Calculated results with some random noise added

approximate hybrid DFT (HSE06) predicts that Si on N's site next to interstitial H in β-Si3N4 (P63/m) has a transition level above valence band (0/-2) of 4.47 eV.